# Estimates from a network trained on simulations for possibly hypothetical materials (not calculations)

At the ML-r2SCAN, without spin-orbit coupling, averaged at 300 K, over all directions level, Mg4CdO5 (space group P21/m) shows an average hole effective mass of 1.5 m_0.
According to ML-r2SCAN+rVV10, C4H12AuN (space group P4/nmm) has a m_h of 1.3 m_0.